Within ML-r2SCAN+U, Mn₃YBa₂O₈ [C2, no. 5] is found to have a ΘD from the first moment of the phonon DOS of 573 K.
CoK₂F₅ [Pnma, no. 62] (T = 300 K) was studied in ML-r2SCAN+U, where its percentage of κ_lat carried by phonon coherences equals 39.8.
Within ML-DFT-r2SCAN, FeNiGa2 [P4/mmm] is found to have an imaginary dielectric function ε2 (interband only) at 1.5 eV of 25.5.
PtMnSe₄ [P2/m, no. 10] was studied in ML-r2SCAN+rVV10, where its cohesive energy with SOC equals 3.78 eV/atom.